ML-HSE06 predicts that AsS3Sc3 (Pm-3m, #221) (remark: without LO-TO splitting) has a top zone-centre optical mode of 306 cm-1.

ML-r²SCAN predicts that a (110)-oriented FrNbO6W surface (P-421m, #113) has a specific surface energy of 0.67 J m-2.